Surrogate-model predictions

Q: What does surrogate r2SCAN give for vacancy-mediated Nb diffusion in ZnS (space group F-43m) (zinc-blende, on Zn's site, paired with a vacancy of Zn, charge -2)?
A: The migration barrier is 1.57 eV.

Q: What does ML-predicted HSE06 give for the +3 state of Mn atom at an interstitial site in SnO (tetragonal)?
A: The rate-limiting migration barrier is 0.7 eV.

Q: What does surrogate HSE06 give for Co migration by the interstitial mechanism in CaF2 (space group Fm-3m) (fluorite-type, charge 0)?
A: The hopping barrier for long-range diffusion is 1.05 eV.

Task: estimate the ML-r2SCAN result for the -1 state of Al in interstitial configuration in SiGe, ordered as zinc blende (the real alloy is random).
Answer: migration barrier 1.08 eV